Machine-learning estimates, not calculations

We ran ML-estimated HSE06 on migration of the Mg_Si–V_Si pair in 3C-SiC in F4̄3m (-2 charge state) and found that its migration barrier is 4.25 eV.